Predictions of a model fitted to DFT (not simulated directly).

Be1 Ge1 H2 Se4 (space group Cc, monoclinic) was studied in ML-r2SCAN, where its E(VB) − E(VB−1) equals 0.076 eV. Within ML-r²SCAN+rVV10, the orthorhombic PtSi (011)/cubic ErMg (111) interface is found to have a work function of PtSi minus that of ErMg of 2.17 eV. Ba3 Mn2 O9 Ti1 (space group Pmn2_1, orthorhombic) (absolute temperature 300 K) was studied in ML-r²SCAN+U, where its Cv-weighted anharmonic phonon linewidth as % of frequency equals 1.80. Hf2CdO4 (space group P21/c) (at 300 K) was studied in ML-r2SCAN, where its Cv-weighted anharmonic phonon linewidth as % of frequency equals 2.41. O9 Ti4 Tl2 (space group P-1, triclinic) was studied in ML-r²SCAN+rVV10, where its Pugh's ratio B/G equals 1.80. Sc2 Si4 Zr3 (space group P2_1/c, monoclinic) was studied in ML-r2SCAN, where its 700–1350 nm absorption cross section per volume of a sphere in water in the small-particle limit equals 6.27 μm²/μm³. Within ML-HSE06, Y3In3TiSe8 (space group R-3m) is found to have a predicted band-gap energy (incl. SOC) of 0.18 eV. Within ML-r2SCAN, Al2 Ba3 P4 (space group R3, rhombohedral) is found to have a band gap pressure coefficient of -23 meV/GPa.